Estimates from a network trained on simulations for known or invented materials:

| Crystal | Symmetry | Method | Remark | Result |
|---|---|---|---|---|
| C₄Nb₆Ni | Cmcm, #63 | ML-r2SCAN meta-GGA | - | longitudinal sound velocity vL 7.45 km s⁻¹ |
| Al₂B₂₆Cl₆H₃₆N₂ | P1̄, #2 | ML-r²SCAN with spin–orbit coupling | - | spin splitting of the valence band 0.00 meV |
| amorphous Zr56H44 | - | ML-r2SCAN meta-GGA | a learned potential made the glass | average number of nearest neighbors per atom 10.5 |
| AuMgPd₆ | P4/mmm, #123 | ML-r2SCAN meta-GGA | - | imaginary part of the interband dielectric function at 1 eV 33.0 |